Estimates, from a fitted model

Columns: ML-estimated melting point [K]; ML-estimated heat conductivity [W/(m K)]
Al₄Sb₃ (aluminum antimonide) | 961, 9
La₄Fe₃B₃O₁₅ | 1767, 4.3
As₂Sr | 1307, 1.2
Eu₂Pd₂S₇ (europium palladium sulfide) | 1254, 3.8
AuH (gold hydride) (No. 225) | 630, 20
AsIO₅ | 749, 2.6
Sr₄Fe₆RuO₁₅ (strontium iron ruthenium oxide) | 1694, 3.2
ClO | 157, 2.3
Br₄O₂F₆ | 264, 1.2
Yb₇Br₁₆ (ytterbium bromide) | 1072, 1.0
CaAgI₃ (calcium silver iodide) | 793, 0.43
Ba0.28Sr0.72F2 | 1596, 3.4
SrLi2Mg(PO4)2 | 1463, 2.5
Zn₃SbSIBr₆ | 655, 0.55
Cs₅Nb₂Te₄Cl₉ | 784, 0.50
BaLi₂Ni(PO₄)₂ | 1509, 2.9
Si₄Pt₃ | 1415, 31
Dy₂SiO₅ | 2244, 3.3
Ga-Zr compound GaZr₃ | 1813, 14
SeF₄ | 250, 1.3
TaTeCl3 | 744, 1.1
ordered CdS₀.₂₅Se₀.₅Te₀.₂₅ | 1402, 2.5
TeCdGeSe4 | 870, 0.69
AsTe₃Tl₃ | 573, 0.37